Estimated by a model fitted to DFT

R-3m Bi(01-12) on I-42m NiSi3P4(100) was studied in ML-estimated r2SCAN+rVV10 (remark: this method failed a lab check: work of separation), where its work of separation equals 0.72 J/m².